{"formula": "bilayer InSiS3", "xc": "ML-r2SCAN+rVV10", "remark": "this method failed a lab check", "separation work [J/m²]": 0.242}
{"formula": "stack of two CaCl2O4 monolayers", "xc": "ML-r2SCAN+rVV10", "remark": "this method failed a lab check", "separation work [J/m²]": 0.309}
{"formula": "stack of two NbPbTe3 monolayers", "xc": "ML-r2SCAN+rVV10", "remark": "this method failed a lab check", "separation work [J/m²]": 0.357}
{"formula": "bilayer PbBi2Se4", "xc": "ML-r2SCAN+rVV10", "remark": "this method failed a lab check", "separation work [J/m²]": 0.294}
{"formula": "stack of two NiPS3 monolayers", "xc": "ML-r2SCAN+rVV10", "remark": "this method failed a lab check", "separation work [J/m²]": 0.276}
{"formula": "stack of two NiI2 monolayers", "xc": "ML-r2SCAN+rVV10", "remark": "this method failed a lab check", "separation work [J/m²]": 0.228}
{"formula": "stack of two Ca3Cu2O4I2 monolayers", "xc": "ML-r2SCAN+rVV10", "remark": "this method failed a lab check", "separation work [J/m²]": 0.284}
{"formula": "stack of two SbS2 monolayers", "xc": "ML-r2SCAN+rVV10", "remark": "this method failed a lab check", "separation work [J/m²]": 0.318}
{"formula": "stack of two YSe2O5(OH) monolayers", "xc": "ML-r2SCAN+rVV10", "remark": "this method failed a lab check", "separation work [J/m²]": 0.294}
{"formula": "stack of two In2Te3O10 monolayers", "xc": "ML-r2SCAN+rVV10", "remark": "this method failed a lab check", "separation work [J/m²]": 0.616}
{"formula": "stack of two YAgP2Se6 monolayers", "xc": "ML-r2SCAN+rVV10", "remark": "this method failed a lab check", "separation work [J/m²]": 0.249}
{"formula": "stack of two ThTe2Br2 monolayers", "xc": "ML-r2SCAN+rVV10", "remark": "this method failed a lab check", "separation work [J/m²]": 0.229}